# Learned estimates of DFT results for real and hypothetical materials

Task: estimate the ML-r2SCAN+D3 result for a-As44Se10Si46 (remark: a learned potential made the glass).
Answer: estimated energy gap excluding band tails 1.63 eV

Task: estimate the ML-HSE result for a-Sr0.51Mg0.39Ta0.1O1.15 (remark: a learned potential made the glass).
Answer: estimated bandgap with tail states 4.32 eV

Task: estimate the ML-r²SCAN result for amorphous Al74Zr18As8 oxide (remark: a learned potential made the glass).
Answer: estimated bandgap with tail states 3.95 eV

Q: What does ML-r²SCAN give for a-SiSrOxNy (Si:Sr = 86:14, O:N = 86:14) (remark: a learned potential made the glass)?
A: The estimated bandgap with tail states is 3.71 eV.